(PO₂)ScF₄ (space group P2₁/c, #14)
functional: ML-r2SCAN+rVV10
distance to the next valence band: 0.001 eV

K₃TmSi₂O₇ (space group P6₃/mcm, #193)
functional: ML-r2SCAN meta-GGA
distance to the next valence band: 0.003 eV